Estimated by a model fitted to DFT

a cubic YNiBi(100)/cubic Ge(100) junction was studied in estimated r2SCAN+rVV10, where its ideal work of separation (W_sep) equals 1.8 J m⁻². Within estimated r2SCAN+rVV10, a cubic LaMg2(111)/D03 LaMg3(111) junction is found to have an ideal work of separation (W_sep) of 1.8 J m⁻².